Values estimated by a neural network.

Crystal  Method  Remark  low-frequency dielectric constant
a-H₅₆N₉O₁₁Si₂₄ (density 2.040 g/cm³)  ML-r²SCAN  a learned potential made the glass  5.4
a-Al₀.₄₉Si₀.₃₆B₀.₁₅OxNy (N/(N+O) = 0.05)  ML-r²SCAN  a learned potential made the glass  5.9
a-W₀.₅₁Hf₀.₃₂Ta₀.₁₇O₂.₅₉₅  ML-r²SCAN  a learned potential made the glass  12
amorphous Y55Nb29La16 oxide  ML-r²SCAN  a learned potential made the glass  22
amorphous Al76Ba24 oxide  ML-r²SCAN  a learned potential made the glass  10
amorphous Y61Mo20Hf19 oxide  ML-r²SCAN  a learned potential made the glass  19
a-Ga₀.₅Sn₀.₄₃Ge₀.₀₇O₁.₇₅  ML-r²SCAN  a learned potential made the glass  13
amorphous S49Sb35Ga16 oxide  ML-r²SCAN  a learned potential made the glass  11
amorphous B47Al28Ta14Y11 oxide  ML-r²SCAN  a learned potential made the glass  8
amorphous Sn60Ge22Mg18 oxide  ML-r²SCAN  a learned potential made the glass  13
a-Hf₀.₅₆Zr₀.₂₅Al₀.₁₉OxNy (N/(N+O) = 0.29)  ML-r²SCAN  a learned potential made the glass  22
a-Hf₀.₆₅Si₀.₁₆Al₀.₁₁Zr₀.₀₈O₁.₉₄₅  ML-r²SCAN  a learned potential made the glass  15